crystal & symmetry & functional & longitudinal speed of sound [km/s] \\
\hline
triclinic Zn₂Cr₅(STe₄)₆ & P1̄, #2 & ML-r²SCAN+U & 2.82 \\
orthorhombic PdScRh₂C & Immm, #71 & ML-r²SCAN & 5.69 \\